Estimated by a model fitted to DFT

| Compound | Space group | System | Functional | Remark | Result |
|---|---|---|---|---|---|
| θ-Al2O3 | - | Sr substituting for Al next to an O vacancy | ML-predicted HSE06 | shallow levels aren't counted | location of ε(+1/-1) above the valence band edge 4.26 eV |
| LaAlO3 | R-3c | Si interstitial, q = +2, rhombohedral | ML-predicted r2SCAN | - | hopping barrier for long-range diffusion 1.64 eV |
| diamond | - | nearest-neighbour pair of O occupying one C site and an extra Mn atom between lattice sites | estimated HSE06 | shallow levels aren't counted | location of ε(0/-1) above the valence band edge 3.78 eV |
| wurtzite AlN | - | Fe on Al's site next to N on Al's site | ML-predicted HSE06 | shallow levels aren't counted | transition level above valence band (0/-1) 3.02 eV |
| monoclinic ZrO2 | - | potassium in place of one zirconium atom paired with an Y_Zr substitution | ML-predicted HSE06 | shallow levels aren't counted | E(+1/0) − E_VBM 0.52 eV |
| germanium | - | Au on Ge's site next to B on Ge's site | ML-HSE06 | - | neutral binding energy 0.04 eV |
| zinc-blende InP | - | 1NN complex of interstitial Mn with substitutional Li on the In site | ML-HSE06 | - | energy lowering upon pairing, Li_In(-2) + Mn_i(+1) → Li_In–Mn_i(-1) 1.29 eV |
| quartz (SiO2) | P3221 | nearest-neighbour configuration of Sn on the Si sublattice and Sn at a site normally held by Si | surrogate HSE06 | - | energy lowering upon pairing, Sn_Si(0) + Sn_Si(0) + h⁺ → Sn_Si–Sn_Si(+1) -0.09 eV |